Neural-network predictions (not calculations)

Within ML-r2SCAN+rVV10, amorphous 51.1ZnO–37.8GeO2–11.1In2O3 (mol%) (remark: a learned potential made the glass) is found to have a material density of 5.44 g/cc.